Properties predicted by machine learning for real and hypothetical materials.

Ca3Ta12Mn2Ga4Cu (P21/m) / ML-r2SCAN meta-GGA / plasma frequency 2.3 eV
Mg₈Pt (No. 123) / ML-r2SCAN meta-GGA / plasma frequency 6.3 eV
GaS₄Y₅ (No. 87) / ML-r2SCAN meta-GGA / plasma frequency 3.9 eV
GaPdZr₃ (No. 63) / ML-r2SCAN meta-GGA / plasma frequency 3.1 eV